Estimated by a model fitted to DFT

Formula	Symmetry	Case	Method	Remark	Result
low quartz (SiO₂)	-	vacancy-Li pair (Vac_O–Liᵢ)	ML-HSE06	shallow levels aren't counted	transition level above valence band (0/-1) 6.63 eV
θ-Al2O3	C2/m	Ta on Al's site next to interstitial H	ML-HSE06	shallow levels aren't counted	transition level above valence band (+1/0) 4.99 eV
bixbyite In₂O₃	-	Li-O pair (Liᵢ–Oᵢ)	ML-estimated HSE06	shallow levels aren't counted	transition level above valence band (+1/-1) 1.98 eV
β-Ga₂O₃	C2/m	Ga-vacancy pair (GaO–VO)	estimated HSE06	shallow levels aren't counted	transition level above valence band (0/-1) 3.29 eV